These calculated values have been blurred a little, so none is exact.

The dopant energy in bulk In0.5Al0.5As relative to bulk In0.5Ga0.5As for Se in place of As at the interface of In0.5Al0.5As on In0.5Ga0.5As(001) (1.44×10¹⁴ per cm²), according to approximate hybrid DFT (HSE06), is 0.15 eV.
Checked the approximate HSE06+SOC conduction band offset E_c(CdS0.75Se0.25) − E_c(CdS) for the CdS/CdS1−xSex (x = 0.25) heterojunction, strained to InP (001) and got 0.1 eV.
Note on Y on Hf's site next to Y on Hf's site in HfZrO4 (Pc, an ordered alloy): (0/-2) level relative to the valence band maximum with approximate PBE0 is 1.35 eV.
Method: approximate DFT (r2SCAN); property: ΔE_seg (bulk Si → interface); structure: the Ge/Si(001) heterojunction with Li incorporated interstitially at the interface (incorporated dose: 1.69x10^14 at/cm2); value: -0.1 eV.
This section concerns a-HfO2 covered by LaZn (remark: a learned potential made the glass), whose unrelaxed interfacial separation energy per unit area in approximate DFT (r2SCAN) is about 2.7 J/m2.
For the In0.0625Al0.625Ga0.3125As0.875Sb0.125/In0.1875Al0.8125As0.5625Sb0.4375 heterojunction, strained to InP (001), the valence band offset E_v(In0.0625Al0.625Ga0.3125As0.875Sb0.125) − E_v(In0.1875Al0.8125As0.5625Sb0.4375) expected from approximate HSE06+SOC is -0.16 eV.
Within approximate DFT (r2SCAN), the pairing energy (F_O (q = +1) + Ge_Y (q = +1) → (F_O-Ge_Y) (q = +2), > 0 is attractive) for F on O's site next to Ge on Y's site in cubic Y2O3 (Ia-3) comes to about 0.09 eV.
If you need the segregation energy per defect for Mo Σ5(310) GB + C_i (site 1) + O_i (site 2) + N_Mo (tight site), approximate DFT (r2SCAN) gives -1.82 eV.
For Va_O-mediated Cl_O diffusion in wurtzite BeO (3+ charge state) (remark: The guest and the vacancy have formal charges of one sign, so they may repel, and be kept together only by the definition), the activation barrier for 3D migration (upper bound) expected from approximate DFT (r2SCAN) is 2.89 eV.
Approximate r2SCAN with hybrid band edges puts the conduction band discontinuity (barrier for electrons) for amorphous Nb0.9Si0.1O2.45 on monolayer MoS2 (remark: a learned potential made the glass; this method failed its lab check) at about 0.3 eV.
As for Va_Ti-mediated Ag_Ti diffusion in rock-salt TiN, the ΔE_m for 3D migration with approximate DFT (r2SCAN) comes out at about 3.60 eV.
In approximate hybrid DFT (HSE06), the maximum saddle-point energy of jumps in which the solute moves associated with Va_O-mediated F_O diffusion in polar orthorhombic HfO2 (3+ charge state) (remark: The guest and the vacancy have formal charges of one sign, so they may repel, and be kept together only by the definition) is about 0.85 eV.
For the E(interstitial at interface) − E(main interface site) of an interstitial oxygen impurity at the film-substrate interface of Si0.5Ge0.5 on Si(001) (incorporated dose: 1.69x10^14 at/cm2) (remark: the alloy is an ordered stand-in), approximate hybrid DFT (HSE06) yields 0.0 eV.
